1. Sr6Ag4Ge3Te11S2 (Pbam), neutral Ag vacancy, Ag-rich: ML-r2SCAN formation energy E<sub>f</sub> 0.43 eV